Throughout this document, values are a machine-learned model's estimates of what the named functional would produce, not calculations or measurements. Some random noise has been added.

In the estimated HSE06 description of a gold interstitial defect next to phosphorus on the yttrium site in cubic Y2O3 (Ia-3), the binding energy of the complex (neutral pair from neutral constituents, positive = bound) is about 5.6 eV.
The estimated HSE06 prediction for the pairing energy (neutral defects, positive if bound) of a platinum interstitial paired with a chlorine interstitial (Pt_i–Cl_i) in zinc-blende silicon carbide is 2.6 eV.
Within the estimated HSE06 approximation, the binding energy of the complex (isolated defects minus complex) for neutral defects for a germanium-for-gallium substitution adjacent to a platinum-for-gallium substitution in zinc-blende GaP (F-43m) takes the value 0.51 eV.
The binding energy (positive if they attract) (between neutral defects) obtained with estimated HSE06 for Ta on B's site next to interstitial F in cubic BAs (F-43m) is 2.93 eV.
Estimated HSE06 binding energy (positive if they attract) (between neutral defects) for a Te–H defect pair (Te_O–H_i) in cubic yttrium oxide (Ia-3, #206): 0.11 eV.
The estimated HSE06 data give the neutral binding energy (referenced to the two isolated neutral defects, positive if pairing is favoured) for the nearest-neighbour configuration of an adsorbed S atom and an extra Ag atom on the monolayer in 1L WSe2 as about 1.7 eV.
